Estimated by a model fitted to DFT

Crystal  Symmetry  System  Functional  Remark  Result
InGaZnO4  P2/m  silicon substituting for indium paired with a vacant indium site, an ordered alloy  estimated HSE06  -  Fermi-level-dependent binding energy at mid-gap 1.53 eV
ZrO2  P42/nmc  Al interstitial carrying total charge +3, tetragonal  ML-predicted r2SCAN  -  kinetic barrier to long-range diffusion 2.17 eV
β-Ga2O3  -  nearest-neighbour pair of the As-on-O substitution and the Ti_Ga substitutional defect  ML-predicted HSE06  -  binding energy (positive if they attract) (Fermi level at mid-gap) -0.24 eV
2H-MoS2  -  nearest-neighbor pair of interstitial Co and C at a S site  ML-estimated HSE06  -  binding energy (positive if they attract) (C_S(-1) + Co_i(+1) → C_S–Co_i(0)) 0.98 eV
2H-WSe2  P63/mmc  tantalum at a tungsten site next to a Ti_W substitution  ML-predicted HSE06  shallow levels aren't counted  transition level above valence band (-2/-3) 1.17 eV
rock-salt MgO  -  single F interstitial in the first coordination shell of the Sr-on-Mg substitution  estimated HSE06  -  equilibrium binding energy at the conduction band's bottom 0.56 eV
HfO2  Pca21  P_O with a neighbouring V_O in charge state +1, polar orthorhombic  estimated r2SCAN  -  long-range migration barrier 1.68 eV
SiC  P63mc  Ti interstitial in the 0 charge state, 4H  ML-predicted r2SCAN  -  activation energy for migration 2.47 eV
zinc-blende ZnTe  -  nearest-neighbor pair of Sb substituting for Zn and a N atom occupying a Te site  estimated HSE06  -  energy lowering upon pairing, N_Te(-1) + Sb_Zn(-1) → N_Te–Sb_Zn(-2) 0.12 eV
diamond cubic Si  Fd-3m  substitutional Se on the Si sublattice beside Sb at a Si site  ML-estimated HSE06  shallow levels aren't counted  thermodynamic +1/0 level above the valence band 1.02 eV
cubic InP  F-43m  interstitial Mn atom with one Ge atom in place of a host In atom as its nearest neighbour  ML-predicted HSE06  shallow levels aren't counted  energy of the +1/0 transition below the conduction band bottom 0.05 eV
C  Fd-3m  C interstitial next to a single F interstitial  surrogate HSE06  -  binding energy with pair and constituents neutral 3.95 eV